Formula; Space group; Functional; Remark; Estimated VBM–CBM gap [eV]
Sb2SeS8; P-62m; ML-HSE06; -; 1.36
NaCuReBr₆; P2₁, monoclinic; ML-HSE06; -; 2.06
Co₂MnSe₃; P2₁/m, monoclinic; ML-HSE06; -; 0.05
MnSeTe; C2/m; ML-HSE06; -; 0.00
Y₃RuIn₅; P6̄2m, hexagonal; ML-HSE06; -; 0.00
Ca₈Mn₂TeS₉; C2/m, monoclinic; ML-HSE06; -; 2.78
Al₁₆SbS₄N₇O₈; C2/m, monoclinic; ML-GW (G0W0@r2SCAN); -; 2.75
InSnF₃; P2₁/m, monoclinic; ML-DD-RSH-CAM with spin-orbit coupling; -; 3.15
In2(CO3)3; R32; ML-GW (G0W0@r2SCAN); -; 6.61
Li₃CeNp₂S₆; C2/m, monoclinic; ML-HSE06; -; 1.46
Ba₂FeP₂; Ibam, orthorhombic; ML-HSE06; -; 0.83
Mg₇Cu₄Ir₃O₁₈; P6₃mc, hexagonal; ML-HSE06; -; 0.32
Cs3RbTi2O8; P-3m1; ML-HSE06; -; 4.80
TmBWO₆; C2/c, monoclinic; ML-HSE06; 4f levels left out; 4.84
ZnInGaTe4; P-1; ML-HSE06; -; 1.61
Ag₂HgGe₃Se₂S₅O; Cm, monoclinic; ML-HSE06 with spin-orbit coupling; -; 1.79